KSm3Si2Cl2O11 (P-1), at 300 K; ML-r²SCAN; C_V per unit volume: 2.06 MJ/(m³ K)